Surrogate-model predictions

aluminum (001)/MoSi-terminated A15-structured trimolybdenum silicide (001) by ML-r2SCAN+rVV10 (remark: this method has passed no lab check, and failed one on pairs that react) -> ideal work of separation (W_sep) 3 J/m^2
C2/m Ni3Sn4(20-1) on P-3m1 HfTe2(0001) by ML-r2SCAN+rVV10 -> separation work 0.6 J/m^2
titanium carbide (100) (Fm-3m) on top of thallium iodide (111) (Cmcm) by ML-r2SCAN+rVV10 (remark: this method failed a lab check: work of separation) -> separation work 0.5 J/m^2
lithium cyanamide (101) (I4/mmm) on top of TlAgTe (001) (Pnma) by ML-r2SCAN+rVV10 -> separation work 0.3 J/m^2
yttrium scandate (100) (Pnma) on top of mercuric fluoride (110) (Fm-3m) by ML-r2SCAN+rVV10 -> separation work 2.2 J/m^2
potassium bromide (110) (Fm-3m) on top of Ag2GeS3 (100) (Cmc21) by ML-r2SCAN+rVV10 -> separation work 0.3 J/m^2
Fm-3m VH2(111) on P63/mcm Ti5Si3(10-10) by ML-r2SCAN+rVV10 -> separation work 3.6 J/m^2
Nb2Se (001) (C2/m) on top of gallium(II) sulfide (0001) (P63/mmc) by ML-r2SCAN+rVV10 (remark: this method failed a lab check: work of separation) -> separation work 0.4 J/m^2